# Neural-network predictions for known or invented materials (not simulated directly)

[ML-r2SCAN+rVV10] Zr5CdBi3 [P63/mcm], Cd and Zr on each other's sites, charge: 0: close anti-site pair energy = 1.79 eV
[ML-DFT (r2SCAN)] Mo5Hf3 [I4/mcm], pair of Mo_Hf and Hf_Mo antisite defects, charge: 0: close anti-site pair energy = 0.78 eV
[ML-DFT (r2SCAN)] CuNi [Pmma], pair of Ni_Cu and Cu_Ni antisite defects, charge: 0: close anti-site pair energy = 0.06 eV
[ML-DFT (r2SCAN)] MgRh [Pm-3m], Mg and Rh on each other's sites, charge: 0: close anti-site pair energy = 1.48 eV
[ML-DFT (r2SCAN)] ZnHfN2 [Pna21], pair of Zn_Hf and Hf_Zn antisite defects, charge: 0: close anti-site pair energy = 1.38 eV
[ML-DFT (r2SCAN)] FeAs2 [Pnnm], pair of As_Fe and Fe_As antisite defects, charge: 0: close anti-site pair energy = 4.64 eV
[ML-DFT (r2SCAN)] Zr2Ta [P-3m1], pair of Ta_Zr and Zr_Ta antisite defects, charge: 0: close anti-site pair energy = 0.13 eV
[ML-DFT (r2SCAN)] LuPd [Cmcm], pair of Lu_Pd and Pd_Lu antisite defects, charge: 0: close anti-site pair energy = 3.20 eV